compound, functional, remark, hole barrier from the first layer into the second [eV]
Ge0.90625Si0.09375/AlP interface on a (110) Ge substrate, ML-HSE06 + SOC, this method failed a lab check, 1.5
AlP0.25As0.75/Al0.25Ga0.75As0.5Sb0.5 interface on a (001) Si0.15625Ge0.84375 substrate, ML-HSE06 + SOC, this method failed a lab check, -1.2
In0.125Al0.8125Ga0.0625As/In0.125Al0.75Ga0.125As on In0.25Ga0.75As(001), ML-HSE06 + SOC, this method failed a lab check, 0.0
AlAs0.875P0.125/In0.125Ga0.875As0.8125Sb0.1875 on GaAs(001), ML-HSE06 + SOC, this method failed a lab check, -1.0
AlP/Al0.5Ga0.5As0.5P0.5 on GaAs(001), ML-HSE06 + SOC, this method failed a lab check, -0.5
CdTe0.75S0.25/MgTe0.75S0.25 interface on a (001) MgTe substrate, ML-HSE06 + SOC, this method failed a lab check, 0.5
Ga0.75Al0.25As/Ga0.125In0.875As interface on a (001) In0.375Al0.625As substrate, ML-HSE06 + SOC, this method failed a lab check, -0.2
InAs/In0.8125Al0.0625Ga0.125As interface on a (001) GaSb substrate, ML-HSE06 + SOC, this method failed a lab check, 0.0
Ge/Hg0.125Zn0.125Mg0.75S0.6875Se0.3125 interface on a (001) GaAs substrate, ML-HSE06 + SOC, this method failed a lab check, 2.2
GaP0.6875As0.3125/Al0.4375Ga0.5625As0.1875P0.8125 interface on a (001) GaAs substrate, ML-HSE06 + SOC, this method failed a lab check, 0.3
Ga0.5625In0.4375As/Al0.5Ga0.5As0.5Sb0.5 interface on a (110) Al0.5In0.5As substrate, ML-HSE06 + SOC, this method failed a lab check, -0.2
Sn0.03125Ge0.96875/GaAs interface on a (110) Al0.8125Ga0.1875As substrate, ML-HSE06 + SOC, this method failed a lab check, 0.7